compound; space group; system; method; result
orthorhombic PTiW; Pnma; -; ML-r2SCAN; plasma frequency ωp 3.6 eV
hexagonal C; P6_3/mmc; dilute Sn solute; ML-r2SCAN+rVV10; solution enthalpy referenced to the pure solute element 7.3 eV
hexagonal Li5Mn3N3; P-62m; -; ML-r2SCAN; modulus of rigidity 52 GPa
Ni (001) deposited on Sc2Si2O7 (111) (thortveitite structure); -; -; ML-r2SCAN+rVV10 with HSE06 band edges; barrier height ΦBn 2.2 eV